# Values estimated by a neural network (not calculations)

We ran ML-r²SCAN+rVV10 with HSE06 band edges on 1L-SnSe/ZrSiS (remark: this method failed a lab check) and found that its E_c − E_F at the interface is 1.33 eV. When monolayer WSe2 on TiC(100) is calculated with ML-r²SCAN+rVV10 with HSE06 band edges (remark: this method failed a lab check), the E_c − E_F at the interface is 0.99 eV. When 1L-ZrS2/Mo(110) is calculated with ML-r²SCAN+rVV10 with HSE06 band edges (remark: this method failed a lab check), the E_c − E_F at the interface is 0.55 eV. We ran ML-r²SCAN+rVV10 with HSE06 band edges on 1L-PbI2/Fe(110) (remark: this method failed a lab check) and found that its E_c − E_F at the interface is 0.66 eV. We ran ML-r²SCAN+rVV10 with HSE06 band edges on 1L-WSe2/Zn(10-10) (remark: this method failed a lab check) and found that its E_c − E_F at the interface is 0.88 eV. We ran ML-r²SCAN+rVV10 with HSE06 band edges on 1L-HfS2/Rh(100) (remark: this method failed a lab check) and found that its E_c − E_F at the interface is 0.60 eV. We ran ML-r²SCAN+rVV10 with HSE06 band edges on 1L-WSe2/ZrN(100) (remark: this method failed a lab check) and found that its E_c − E_F at the interface is 0.31 eV. When 1L-SnS/NiSi2(110) is calculated with ML-r²SCAN+rVV10 with HSE06 band edges (remark: this method failed a lab check), the E_c − E_F at the interface is 1.14 eV. When 1L-WSi2N4/Pb(100) is calculated with ML-r²SCAN+rVV10 with HSE06 band edges (remark: this method failed a lab check), the E_c − E_F at the interface is 0.78 eV. When 1L-WSSe (Se side down)/Mo(100) is calculated with ML-r²SCAN+rVV10 with HSE06 band edges (remark: this method failed a lab check), the E_c − E_F at the interface is 0.78 eV. When monolayer SnO on Ti(0001) is calculated with ML-r²SCAN+rVV10 with HSE06 band edges (remark: this method failed a lab check), the E_c − E_F at the interface is 1.63 eV. We ran ML-r²SCAN+rVV10 with HSE06 band edges on 1L-GaSe/HfSiS (remark: this method failed a lab check) and found that its E_c − E_F at the interface is 1.40 eV. We ran ML-r²SCAN+rVV10 with HSE06 band edges on 1L-α-In2Se3 (tetrahedral In down)/W(100) (remark: this method failed a lab check) and found that its E_c − E_F at the interface is 0.40 eV. We ran ML-r²SCAN+rVV10 with HSE06 band edges on 1L-ZrS2/Ag(110) (remark: this method failed a lab check) and found that its E_c − E_F at the interface is 0.29 eV. We ran ML-r²SCAN+rVV10 with HSE06 band edges on 1L-SnO/Mo(110) (remark: this method failed a lab check) and found that its E_c − E_F at the interface is 1.77 eV. When monolayer PtSe2 on Tl(0001) is calculated with ML-r²SCAN+rVV10 with HSE06 band edges (remark: this method failed a lab check), the E_c − E_F at the interface is 0.59 eV. When monolayer PdS2 on Sb(01-12) is calculated with ML-r²SCAN+rVV10 with HSE06 band edges (remark: this method failed a lab check), the E_c − E_F at the interface is 0.48 eV. We ran ML-r²SCAN+rVV10 with HSE06 band edges on 1L-antimonene/Ga(010) (remark: this method failed a lab check) and found that its E_c − E_F at the interface is 0.78 eV. We ran ML-r²SCAN+rVV10 with HSE06 band edges on 1L-ZrS3/graphite (remark: this method failed a lab check) and found that its E_c − E_F at the interface is 0.16 eV. We ran ML-r²SCAN+rVV10 with HSE06 band edges on monolayer ZrSe3 on As(01-12) (remark: this method failed a lab check) and found that its E_c − E_F at the interface is 0.41 eV. When 1L-WSSe (Se side down)/VTe2 is calculated with ML-r²SCAN+rVV10 with HSE06 band edges (remark: this method failed a lab check), the E_c − E_F at the interface is 1.49 eV. When 1L-BiOBr/ZrTe2 is calculated with ML-r²SCAN+rVV10 with HSE06 band edges (remark: this method failed a lab check), the E_c − E_F at the interface is 0.13 eV. We ran ML-r²SCAN+rVV10 with HSE06 band edges on monolayer HfSe2 on Zn(10-10) (remark: this method failed a lab check) and found that its E_c − E_F at the interface is 0.24 eV. We ran ML-r²SCAN+rVV10 with HSE06 band edges on 1L-ZrSe2/PdBi2 (remark: this method failed a lab check) and found that its E_c − E_F at the interface is 0.22 eV.